Machine-learning estimates, not calculations

{"formula": "cubic rubidium calcium fluoride (100) with a monoclinic lutetium niobate (110) overlayer", "xc": "estimated r²SCAN+rVV10", "W_sep [J/m^2]": 1.26}
{"formula": "silicon carbide (100) [F-43m] with a tetragonal BaZrN2 (001) overlayer", "xc": "estimated r²SCAN+rVV10", "W_sep [J/m^2]": 3.8}
{"formula": "monoclinic lanthanum tantalate (100) with a cubic rubidium selenide (110) overlayer", "xc": "estimated r²SCAN+rVV10", "W_sep [J/m^2]": 0.94}
{"formula": "tetragonal BaAl2Te4 (100) with a tetragonal bismuth oxytelluride (112) overlayer", "xc": "estimated r²SCAN+rVV10", "W_sep [J/m^2]": 0.27}
{"formula": "tetragonal zirconium silicon sulfide (001) with a rutile ruthenium dioxide (100) overlayer", "xc": "estimated r²SCAN+rVV10", "W_sep [J/m^2]": 1.14}
{"formula": "tetragonal CoGa3 (111) with a hexagonal niobium nitride (10-11) overlayer", "xc": "estimated r²SCAN+rVV10", "W_sep [J/m^2]": 3.07}
{"formula": "hexagonal SrCuAs (11-20) with a δ-Ni2Si (101) overlayer", "xc": "estimated r²SCAN+rVV10", "remark": "this method failed a lab check: work of separation", "W_sep [J/m^2]": 2.01}
{"formula": "antifluorite diiridium phosphide (100) with a bcc tungsten (100) overlayer", "xc": "estimated r²SCAN+rVV10", "W_sep [J/m^2]": 6.42}
{"formula": "monoclinic gallium oxide (100) with a hexagonal aluminum diboride (10-12) overlayer", "xc": "estimated r²SCAN+rVV10", "remark": "this method failed a lab check: work of separation", "W_sep [J/m^2]": 1.14}
{"formula": "cubic lanthanum oxide (110) with an orthorhombic Ti3B4 (001) overlayer", "xc": "estimated r²SCAN+rVV10", "remark": "this method failed a lab check: work of separation", "W_sep [J/m^2]": 1.34}
{"formula": "tetragonal tin dioxide (100) with an orthorhombic SRO (100) overlayer", "xc": "estimated r²SCAN+rVV10", "remark": "this method failed a lab check: work of separation", "W_sep [J/m^2]": 2.08}
{"formula": "orthorhombic strontium hafnate (010) with a cubic calcium (110) overlayer", "xc": "estimated r²SCAN+rVV10", "remark": "this method failed a lab check: work of separation", "W_sep [J/m^2]": 1.4}
{"formula": "orthorhombic platinum tetrafluoride (110) with an orthorhombic nickel germanide (011) overlayer", "xc": "estimated r²SCAN+rVV10", "remark": "this method failed a lab check: work of separation", "W_sep [J/m^2]": 2.01}
{"formula": "tantalum nitride (10-10) [P-62m] with a bcc tantalum (110) overlayer", "xc": "estimated r²SCAN+rVV10", "W_sep [J/m^2]": 5.37}
{"formula": "titanium dioxide (101) [P42/mnm] with a hexagonal Mo2GaC (0001) overlayer", "xc": "estimated r²SCAN+rVV10", "remark": "this method failed a lab check: work of separation", "W_sep [J/m^2]": 2.74}
{"formula": "rhombohedral bismuth (01-12) with an α-Ga (100) overlayer", "xc": "estimated r²SCAN+rVV10", "W_sep [J/m^2]": 0.79}
{"formula": "Pm-3n Cr3Si(110) on P212121 Rb2S5(001)", "xc": "estimated r²SCAN+rVV10", "remark": "this method failed a lab check: work of separation", "W_sep [J/m^2]": 3.58}
{"formula": "trigonal AgScSe2 (10-10) with a cubic AuZn (111) overlayer", "xc": "estimated r²SCAN+rVV10", "remark": "this method failed a lab check: work of separation", "W_sep [J/m^2]": 1.13}
{"formula": "Cmcm ScSi(010) on P-421m AgYTe2(101)", "xc": "estimated r²SCAN+rVV10", "remark": "this method failed a lab check: work of separation", "W_sep [J/m^2]": 0.93}
{"formula": "tetragonal barium calcium tungstate (110) with an orthorhombic FeAl3Si2 (001) overlayer", "xc": "estimated r²SCAN+rVV10", "remark": "this method failed a lab check: work of separation", "W_sep [J/m^2]": 2.41}
{"formula": "hexagonal tantalum diboride (0001) with a hexagonal molybdenum monocarbide (10-10) overlayer", "xc": "estimated r²SCAN+rVV10", "W_sep [J/m^2]": 6}
{"formula": "hexagonal manganese bismuth (10-10) with a trigonal titanium diselenide (0001) overlayer", "xc": "estimated r²SCAN+rVV10", "W_sep [J/m^2]": 0.36}
{"formula": "cubic potassium selenide (111) with a hexagonal Nb5N6 (0001) overlayer", "xc": "estimated r²SCAN+rVV10", "remark": "this method failed a lab check: work of separation", "W_sep [J/m^2]": 1.83}
{"formula": "R-3m KLaTe2(10-14) on P2/c ZnWO4(010)", "xc": "estimated r²SCAN+rVV10", "W_sep [J/m^2]": 0.89}